Estimated by a model fitted to DFT

TiAl-terminated Ti3AlN(111) with an Au(001) overlayer
functional: ML-estimated r2SCAN+rVV10
remark: this method has passed no lab check, and failed one on pairs that react
work of separation: 3.83 J/m²

TmAu(110)/Na(110) interface
functional: ML-estimated r2SCAN+rVV10
work of separation: 1.04 J/m²

Zr5Te6(10-10)/Pt2Te3(0001) interface
functional: ML-estimated r2SCAN+rVV10
work of separation: 0.37 J/m²

Ca(001) on Mo-ended SrMoO3(001) (cubic perovskite structure)
functional: ML-estimated r2SCAN+rVV10
remark: this method has passed no lab check, and failed one on pairs that react
work of separation: 1.76 J/m²